* zinc telluride/magnesium selenide heterostructure, coherently strained to (001)-oriented CdTe: ML-HSE06 with spin–orbit coupling (remark: this method failed a lab check) electron barrier from the first layer into the second -0.09 eV
* Dy2Rh2Si [P4/mbm]: ML-DFT (r2SCAN) plasma frequency 3.86 eV
* AlZr5N3 [C2/m], (001) slab: ML-DFT (r2SCAN) surface energy 1.89 J/m²
* NbO(AsO4) [P4/n], Ti on the Nb site: ML-hybrid DFT (HSE06) (remark: further charges may be stable) transition level above valence band (+1/0) 1.41 eV
* SCa2O4 [Fd-3m], O interstitial: ML-r2SCAN with HSE06 band edges (remark: further charges may be stable) transition level above valence band (+1/0) 0.83 eV
* C2/m Nb6C5(11-1) on R-3m LaCuO2(01-12): ML-r2SCAN+rVV10 with HSE06 band edges (remark: this method failed a lab check) electron barrier 1.23 eV
* amorphous Si38.2O32.8N29.1: ML-DFT (r2SCAN) (remark: a learned potential made the glass) static dielectric constant 6.01
* Sr2PdGa3Ge4 [P4/mmm]: ML-DFT (r2SCAN) predicted band gap 0.00 eV
* amorphous Ge29Ga40Te31: ML-DFT (r2SCAN) (remark: a learned potential made the glass) static dielectric constant 19.2
* CuZn(110) on top of magnesium carbonate (10−14) (calcite structure): ML-r2SCAN+rVV10 with HSE06 band edges electron barrier 2.85 eV
* Mn6Sn4As2P3O25 [I4mm]: ML-r2SCAN+U mean electron effective mass 0.52 electron masses
* amorphous Te-Mg-Al-O (cation ratio Te:Mg:Al = 54:39:7): ML-r2SCAN with HSE06's shift (remark: a learned potential made the glass; this method failed a lab check) predicted Tauc gap 3.87 eV
* BaPtWO6 [P312]: ML-DFT (r2SCAN) mean electron effective mass 2.60 electron masses
* tin disulfide monolayer/titanium nitride (100) interface: ML-r2SCAN+rVV10 with HSE06 band edges (remark: this method failed a lab check) electron barrier 0.13 eV
* CuInSb [P213]: ML-DFT (r2SCAN) plasma frequency 4.70 eV
* TiFePd2 [P4/mmm], (101) surface: ML-DFT (r2SCAN) work function 4.27 eV
* I4/mmm Ba2ZrS4(001) on Fm-3m RbCl(100): ML-r2SCAN+rVV10 with HSE06 band edges valence offset (film less substrate) 2.70 eV
* amorphous SiO2/HfO2 with an oxide layer of 75% Ge and 25% Be: ML-DFT (r2SCAN) (remark: a learned potential made the glass; this method failed a lab check; the HfO2 is largely crystalline) threshold shift 0.012 V
* Rb2Na4V3Te9 [P-1]: ML-r2SCAN+U shear modulus 6.4 GPa
* La2Zr4O11 [Cm]: ML-DFT (r2SCAN) shear modulus 69 GPa
* amorphous Al-Si-Hf-O (cation ratio Al:Si:Hf = 72:16:12): ML-r2SCAN with HSE06's shift (remark: a learned potential made the glass; this method failed a lab check) predicted Tauc gap 6.06 eV
* V4ZnAg4Hg3O16 [P2_1]: ML-DFT (r2SCAN) predicted band gap 1.78 eV
* Al2SbAs [P-4m2], interstitial H: an ML model of the study of a defect (r2SCAN+rVV10, against HSE06's band edges) (remark: further charges may be stable) defect's formation energy in mid-gap, under the growth that favours it 1.59 eV
* CaPdIn [Pnma], pair of Pd_In and In_Pd antisite defects, charge: 0: ML-DFT (r2SCAN) energy to exchange two nearby atoms 1.15 eV
* Ca2SrWO6 [P2_1/c], Sr vacancy hopping, ion charge: 2, path: the easiest: ML-r2SCAN on a learned potential's paths migration barrier 1.77 eV
* La3Tm3Al4Ga2O18 [P2_12_12_1]: ML-DFT (r2SCAN) (remark: 4f levels left out) predicted band gap 5.10 eV
* monolayer GaSe on NbN(100): ML-r2SCAN+rVV10 with HSE06 band edges (remark: this method failed a lab check) electron barrier 0.38 eV
* amorphous arsenic-antimony-selenium (11 at.% As, 46 at.% Sb and 43 at.% Se): ML-r2SCAN+rVV10 (remark: a learned potential made the glass) density 5.42 g/cm³
* rhodium(001) on top of sodium chloride (001) (rock salt structure): ML-r2SCAN+rVV10 (remark: this method failed a lab check) work of separation 0.60 J/m²
* sodium(110) on top of silica(101) (α-cristobalite structure): ML-r2SCAN+rVV10 with HSE06 band edges electron barrier 2.02 eV
* Sn [Fd-3m], dilute Ba solute: ML-DFT (r2SCAN) heat of solution from its element -0.02 eV
* Se [P3_121], substitutional Sr: ML-hybrid DFT (HSE06) (remark: further charges may be stable) transition level above valence band (0/-1) 0.95 eV